# Estimates from a network trained on simulations for known or invented materials

| Crystal | Space group | Theory | Result |
|---|---|---|---|
| Ca3ZnCo2Mo2O12 | P21/c | ML-r²SCAN+U shifted to the HSE06 gap | birefringence at long wavelengths 0.047 |
| monoclinic CrBi2Rh3S3 | C2/m, monoclinic | ML-r²SCAN | Debye temperature 271 K |